Estimated by a model fitted to DFT

## C [Fd-3m], Al on C's site next to interstitial Cu
surrogate HSE06 results
E_bind (Al_{C}[-1] + Cu_{i}[0] → (Al_{C}–Cu_{i})[-1], > 0 is attractive): 0.4 eV

## wurtzite AlN [P63mc], interstitial C next to interstitial vanadium (V, which isn't a vacancy)
surrogate HSE06 results
E_bind (C_{i}[+1] + vanadium_{i}[+2] → (C_{i}–vanadium_{i})[+3], > 0 is attractive): 0.66 eV

## monoclinic ZrO2 [#14], Fe_{Zr}–Ti_{Zr} center
ML-estimated HSE06 results
E_bind (Fe_{Zr}[-1] + Ti_{Zr}[0] → (Fe_{Zr}–Ti_{Zr})[-1], > 0 is attractive): 0.09 eV

## alpha-quartz GeO2, Hf_{Ge}–S_{O} center
surrogate HSE06 results
E_bind (neutral pair from neutral constituents, > 0 is attractive): -0.24 eV

## wurtzite GaN [#186], Cd_{Ga}–Mn_{i} center
ML-predicted HSE06 results
E_bind (Fermi level at the conduction band minimum, > 0 is attractive): 0.35 eV

## α-quartz SiO2 [P3221], Ge on Si's site next to Li on Si's site
ML-estimated HSE06 results
E_bind (Ge_{Si}[0] + Li_{Si}[+1] → (Ge_{Si}–Li_{Si})[+1], > 0 is attractive): 0.47 eV

## monoclinic HfO2 [#14], P_{Hf}–Co_{i} center
ML-estimated HSE06 results
E_bind (Fermi level at the conduction band minimum, > 0 is attractive): 1.55 eV

## fluorite CaF2, P_{F}–Re_{Ca} center
estimated HSE06 results
E_bind (Fermi level in the middle of the gap, > 0 is attractive): 2.78 eV

## diamond cubic Si [#227], Se_{Si}–Be_{i} center
estimated HSE06 results
E_bind (neutral pair from neutral constituents, > 0 is attractive): 0.87 eV

## 2H-MoS2 [P63/mmc], As on S's site next to Cl on S's site
surrogate HSE06 results
E_bind (As_{S}[-1] + Cl_{S}[0] → (As_{S}–Cl_{S})[-1], > 0 is attractive): 0.06 eV

## corundum (Al2O3), Zr_{Al}–Be_{i} center
surrogate HSE06 results
E_bind (Fermi level in the middle of the gap, > 0 is attractive): -0.75 eV

## beta-Ga2O3, Cl_{O}–Na_{Ga} center
surrogate HSE06 results
E_bind (neutral pair from neutral constituents, > 0 is attractive): 4.06 eV